Surrogate-model predictions

We ran ML-r2SCAN on In migration by the interstitial mechanism in HfO2 [P21/c] (monoclinic, charge +1) and found that its migration barrier is 2.2 eV.
We ran estimated HSE06 on the Sb–Mg complex (Sb_Al–Mg_Al) in alpha-Al2O3 (remark: shallow levels aren't counted) and found that its transition level below conduction band (-1/-3) is 0.78 eV.
We ran estimated HSE06 on the P–Mg complex (P_Zn–Mg_Zn) in zinc-blende ZnS and found that its binding energy (positive if they attract) (Mg_Zn(0) + P_Zn(-1) → Mg_Zn–P_Zn(-1)) is 0.26 eV.
We ran estimated HSE06 on the Ga–Cl complex (Ga_As–Cl_As) in zinc-blende GaAs [F-43m] (remark: shallow levels aren't counted) and found that its transition level above valence band (+1/0) is 0.24 eV.
We ran ML-HSE06 on the Si–B complex (Si_N–B_Ga) in hexagonal GaN and found that its binding energy (positive if they attract) (B_Ga(0) + Si_N(+1) → B_Ga–Si_N(+1)) is 1.4 eV.
When the Sn–Mn complex (Sn_Zr–Mn_Zr) in monoclinic ZrO2 [P2_1/c] is calculated with ML-HSE06 (remark: shallow levels aren't counted), the transition level above valence band (0/-1) is 1.97 eV.
We ran ML-HSE06 on Al on Zr's site next to a vacancy of Hf in HfZrO4 [Pc] (an ordered alloy) and found that its binding energy (positive if they attract) (Al_Zr(-1) + v_Hf(-2) → Al_Zr–v_Hf(-3)) is 0.49 eV.
We ran ML-HSE06 on the Mg–As complex (Mg_Al–As_N) in wurtzite AlN (remark: shallow levels aren't counted) and found that its transition level below conduction band (+4/+3) is 5.15 eV.
We ran ML-predicted HSE06 on the vacancy–P complex (V_C–P_Si) in 4H-SiC [P6_3mc] (remark: shallow levels aren't counted) and found that its transition level above valence band (0/-1) is 2.29 eV.
We ran ML-estimated HSE06 on the C–Sn complex (C_i–Sn_Mg) in B1 MgO (remark: shallow levels aren't counted) and found that its transition level above valence band (+1/0) is 4 eV.
We ran estimated HSE06 on the vacancy–Zn complex (V_O–Zn_In) in bixbyite In2O3 [Ia-3] and found that its binding energy (positive if they attract) (Zn_In(0) + v_O(+2) → Zn_In–v_O(+2)) is 0.85 eV.
We ran ML-predicted HSE06 on the O–Be complex (O_i–Be_Si) in c-Si and found that its binding energy (positive if they attract) (Fermi level at the valence band's top) is 0.7 eV.
When Mg on Ga's site next to a vacancy of Ga in zinc-blende GaP [F-43m] is calculated with ML-predicted HSE06, the binding energy (positive if they attract) (Fermi level at the conduction band's bottom) is -0.94 eV.
We ran ML-HSE06 on the Re–Cl complex (Re_Zn–Cl_O) in wurtzite ZnO (remark: shallow levels aren't counted) and found that its transition level above valence band (+3/+2) is 1.34 eV.
We ran surrogate HSE06 on the Cl–N complex (Cl_i–N_O) in argutite (GeO2) and found that its binding energy (positive if they attract) (N_O(0) + Cl_i(+1) → N_O–Cl_i(+1)) is 0.63 eV.
When the Na–vacancy complex (Na_i–V_O) in A-type La2O3 is calculated with estimated HSE06 (remark: shallow levels aren't counted), the transition level above valence band (-2/-3) is 5.3 eV.
We ran estimated HSE06 on Si on C's site next to interstitial Be in C [Fd-3m] and found that its binding energy (positive if they attract) (Si_C(0) + Be_i(+1) → Si_C–Be_i(+1)) is -0.11 eV.
When the Li–Fe complex (Li_i–Fe_Si) in alpha-quartz SiO2 is calculated with ML-estimated HSE06, the binding energy (positive if they attract) (Fe_Si(-1) + Li_i(-1) → Fe_Si–Li_i(-2)) is 0.13 eV.
When the Li–La complex (Li_Sr–La_Sr) in antiferrodistortive SrTiO3 is calculated with estimated HSE06, the binding energy (positive if they attract) (Fermi level at the host's own trapped hole's level) is -0.11 eV.
When the vanadium interstitial adjacent to a Ti-on-Cu substitution in cuprite (Cu2O) is calculated with ML-estimated HSE06 (remark: shallow levels aren't counted), the transition level above valence band (+2/+1) is 0.69 eV.
We ran surrogate HSE06 on the W–C complex (W_Zn–C_Zn) in zinc-blende ZnTe and found that its binding energy (positive if they attract) (Fermi level at the conduction band's bottom) is 0.17 eV.
When Y migration by the vacancy mechanism in Ge [Fd-3m] (diamond-cubic, on Ge's site, paired with a vacancy of Ge, charge +3) is calculated with ML-predicted r2SCAN, the migration barrier is 1.83 eV.
We ran estimated HSE06 on the Cu–In complex (Cu_i–In_Sn) in cassiterite (SnO2) and found that its binding energy (positive if they attract) (In_Sn(0) + Cu_i(+2) → In_Sn–Cu_i(+2)) is 1.18 eV.
When the Be–Al complex (Be_i–Al_Si) in hafnon (HfSiO4) is calculated with surrogate HSE06 (remark: shallow levels aren't counted), the transition level below conduction band (+1/-1) is 1.76 eV.